Surrogate-model predictions

compound, method, remark, work of separation [J/m²]
P63/mmc Re(10-11) on I4/mmm Y2BiO2(103), estimated r2SCAN+rVV10, -, 2.21
Mo₅Ge₃(110) [I4/mcm] on a NiSi(001) [Pnma] substrate, estimated r2SCAN+rVV10, -, 3.49
Pn-3m Ag2O(100) on I-42d SiO2(100), estimated r2SCAN+rVV10, -, 2.78
Mo₂N(100) [I4₁/amd] on a NbN(101̄0) [P6̄m2] substrate, estimated r2SCAN+rVV10, -, 4.09
PtSi(011) [Pnma] on a Cs₂Se₃(110) [Cmc2₁] substrate, estimated r2SCAN+rVV10, this method failed a lab check: work of separation, 0.83
Ti₆O(0001) [P3̄1c] on a LaCu₂(101̄1) [P6/mmm] substrate, estimated r2SCAN+rVV10, -, 2.95
Ni(111) [Fm3̄m] on a SiGe(110) [F4̄3m] substrate, estimated r2SCAN+rVV10, this method failed a lab check: work of separation, 3.31
Pm-3m Sc3InN(100) on P42/mnm RuO2(101), estimated r2SCAN+rVV10, -, 4.6
HfS₃(001) [P2₁/m] on a CsCuO(100) [Cmcm] substrate, estimated r2SCAN+rVV10, -, 0.43
TiSi₂(001) [Cmcm] on a PaN(111) [Fm3̄m] substrate, estimated r2SCAN+rVV10, -, 3.28
Co₂MnAl(110) [Fm3̄m] on a TiIr₃(110) [Pm3̄m] substrate, estimated r2SCAN+rVV10, -, 5.13
ZrRh₃(110) [Pm3̄m] on a Ba₃As₂O₈(011̄2) [R3̄m] substrate, estimated r2SCAN+rVV10, this method failed a lab check: work of separation, 1.58
ZrRu(110) [Pm3̄m] on a NbSb₂(201̄) [C2/m] substrate, estimated r2SCAN+rVV10, -, 2.61
P6/mmm CoSn(10-10) on P63/mcm Nb5N6(10-10), estimated r2SCAN+rVV10, -, 3.13
I4/mmm MoSi2(001) on R-3m Sb(0001), estimated r2SCAN+rVV10, -, 0.84
VN(100) [Fm3̄m] on a TaRuSb(100) [F4̄3m] substrate, estimated r2SCAN+rVV10, this method failed a lab check: work of separation, 1.67